Q: What does ML-DFT (r2SCAN) give for Ga4Ca3Ba3N8 (#15)?
A: The r2SCAN-calculated ε_inf is 6.1.

Task: estimate the ML-hybrid DFT (HSE06) result for CoCs3Cl5 (#140).
Answer: ε_inf 2.6

Task: estimate the ML-hybrid DFT (HSE06) result for TiCrSbO6 (#102).
Answer: ε_inf 4.9

Task: estimate the ML-HSE06, on the structure from r2SCAN result for V2Ba2O7 (#12).
Answer: optical dielectric constant ε∞ calculated with HSE06 3.1

Task: estimate the ML-hybrid DFT (HSE06) result for Y2TeSeS (#33).
Answer: ε_inf 7.2

Q: What does ML-hybrid DFT (HSE06) give for SiSnGe2O8 (#47)?
A: The ε_inf is 3.7.

Q: What does ML-r2SCAN and r2SCAN+rVV10 give for AgPmTeS (#2)?
A: The ε_inf is 9.

Q: What does ML-DFT (r2SCAN) give for Li5Zn15In3Ga2S25 (Cc)?
A: The r2SCAN-calculated ε_inf is 5.2.

Q: What does ML-HSEsol give for La2SrO4 (P21/c)?
A: The ε_inf is 3.8.

Q: What does ML-DFT (r2SCAN) give for Lu2KCsF8 (#164)?
A: The ε_inf is 2.1.

Q: What does ML-DFT (r2SCAN) give for C6H8BaN6O8 (#2)?
A: The r2SCAN-calculated ε_inf is 2.7.

Task: estimate the ML-DFT (r2SCAN) result for Hf2NaN3 (#194).
Answer: r2SCAN-calculated ε_inf 6.4

Task: estimate the ML-r2SCANh result for ScSbO4 (#15).
Answer: ε_inf 4.2

Task: estimate the ML-DFT (r2SCAN) result for Rb12LaY7Sc4Se24 (R-3).
Answer: r2SCAN-calculated ε_inf 5.2

Q: What does ML-hybrid DFT (HSE06) give for VC2S6 (P1)?
A: The ε_inf is 8.0.

Q: What does ML-DFT (r2SCAN) give for InTmBa2Se5 (#36)?
A: The ε_inf is 6.1.

Task: estimate the ML-hybrid DFT (HSE06) result for Ca3Mn2W2O12 (Cc).
Answer: ε_inf 4.8

Task: estimate the ML-hybrid DFT (HSE06) result for TmNa3F6 (#14).
Answer: ε_inf 1.9

Q: What does ML-HSE06, on the structure from r2SCAN+rVV10 give for Mg3Tl2Te4 (#164)?
A: The optical dielectric constant ε∞ calculated with HSE06 is 8.

Q: What does ML-hybrid DFT (HSE06) give for C4H8AgNO4S2 (#14)?
A: The ε_inf is 2.9.

Task: estimate the ML-DFT (r2SCAN) result for BaSnPbBr6 (C2/c).
Answer: ε_inf 4.0

Task: estimate the ML-r2SCAN and r2SCAN+rVV10 result for Ag2InGaTe2S2 (C2).
Answer: ε_inf 8

Q: What does ML-hybrid DFT (HSE06) give for Bi2CoAlO6 (P2/c)?
A: The ε_inf is 6.4.

Q: What does ML-DFT (r2SCAN) give for CaZrNb2O8 (#119)?
A: The r2SCAN-calculated ε_inf is 4.4.

Task: estimate the ML-DFT (r2SCAN) result for GaScBa2Se5 (#137).
Answer: r2SCAN-calculated ε_inf 6.3

Q: What does ML-r2SCAN and r2SCAN+rVV10 give for KGeSb (P63mc)?
A: The ε_inf is 10.

Task: estimate the ML-DFT (r2SCAN) result for SrSO4 (#174).
Answer: r2SCAN-calculated ε_inf 2.5

Q: What does ML-DFT (r2SCAN) give for half-Heusler AlLiSi?
A: The ε_inf is 13.

Task: estimate the ML-HSE06, on the structure from r2SCAN+U result for Cu2Sc2S5 (P41212).
Answer: ε_inf 9

Q: What does ML-r2SCAN and r2SCAN+rVV10 give for Sr2SiTe2Se2 (#11)?
A: The ε_inf is 6.1.

Q: What does ML-DFT (r2SCAN) give for NbN (#109)?
A: The ε_inf is 23.

Q: What does ML-hybrid DFT (HSE06) give for SnPb3Br4Cl4 (Pnma)?
A: The ε_inf is 5.1.